Formula & Symmetry & System & Functional & Remark & Result \\
\hline
WRh3 on top of AlSb (001) & - & - & ML-r²SCAN & - & energy per unit interface area 0.01 J/m² \\
Fm-3m BaO(100) on Pnma BaCu2S2(001) & - & - & ML-r2SCAN+rVV10 with HSE06 band edges & - & VBO (BaO relative to BaCu2S2) -1.22 eV \\
MgTeO4 & P2/c & - & ML-r²SCAN & without LO-TO splitting & highest phonon wavenumber at q = 0 (without LO–TO splitting) 795 cm^-1 \\
Cd2HgMgSe4 & I-42m & iridium-for-mercury substitution (IrHg) & ML-r2SCAN+rVV10 with HSE06 band edges & further charges may be stable & (1+/0) CTL above the VBM 0.77 eV \\
Li15Nb3As2O20 & P-1 & - & ML-r²SCAN & - & rigidity modulus 66 GPa \\
Au3In9LaBa2 & I4mm & - & ML-PBEsol with spin–orbit coupling & - & intrinsic resistivity at 300 K 33.3 uOhm cm \\
InxGa1−xAs (x = 0.6875)/In0.4375Ga0.5625As0.8125Sb0.1875 interface on a (001) GaAs substrate & - & - & ML-HSE06 with spin–orbit coupling & this method failed a lab check & CBO (In0.4375Ga0.5625As0.8125Sb0.1875 relative to In0.6875Ga0.3125As) 0.22 eV \\
HfTa2O7 & Pnna & - & ML-r²SCAN & - & r2SCAN-BTE orientationally averaged lattice thermal conductivity at 300 K in the isotopically pure limit 5.9 W m⁻¹ K⁻¹ \\
BiZn2Ba5CsSb4 & P-1 & - & ML-r2SCAN+rVV10 & - & effective mass (holes) 0.89 m₀ \\
Sc2S3 & Immm & (100) slab, from the bulk band edges & ML-r2SCAN+rVV10 & - & VBM depth below vacuum 5.89 eV \\
amorphous Ge15Si7As12Sb24Te42 & - & - & an ML model of a learned potential & - & specific mass 5.40 g/cm³ \\
Cs2Tl2HgCl4 & P2/m & - & ML-HSE06 & - & predicted electronic band gap 2.72 eV \\
Sc8C3OS4 & R-3m & (10-14) slab & ML-r2SCAN+rVV10 & - & E_vac − EF 3.01 eV \\
Al6TeO12 & R-3 & Al vacancy & ML-r2SCAN with HSE06 band edges & further charges may be stable & (1+/0) CTL above the VBM 1.32 eV \\
ScPd3 on top of GaN (000-1) & - & - & ML-r2SCAN with HSE06 band edges & this method failed a lab check & n-type barrier height 0.44 eV \\
monolayer BiOI on Zr(0001) & - & - & ML-r2SCAN+rVV10 with HSE06 band edges & this method failed a lab check & n-type barrier height -0.71 eV \\
NaGeSbO5 & C2/c & - & ML-r²SCAN & - & static dielectric constant 9.8 \\
LaNO3F2 & P1 & - & ML-r²SCAN & - & effective mass (holes) 9.6 m₀ \\
Pd6CaSb2 & C2/m & - & ML-r²SCAN & - & plasma frequency 4.32 eV \\
amorphous Si45Te29S26 & - & - & ML-r2SCAN+D3 & a learned potential made the glass & predicted energy gap excluding band tails 1.72 eV \\
Ba4GeSbClO7 & P2/c & (010) surface & ML-r2SCAN+rVV10 & - & VBM depth below vacuum 3.97 eV \\
InxGa1−xAs (x = 0.375)/AlxGa1−xAs (x = 0.1875) interface on a (001) GaAs substrate & - & - & ML-HSE06 with spin–orbit coupling & this method failed a lab check & CBO (Al0.1875Ga0.8125As relative to In0.375Ga0.625As) 0.46 eV \\
NbOBr3 & P2_1/m & - & ML-r2SCAN+rVV10 & - & bulk modulus B0 19.9 GPa \\
Ti2BrCl3 & P4_2/m & - & ML-r2SCAN+U+rVV10 & - & electron effective mass 6.7 m₀ \\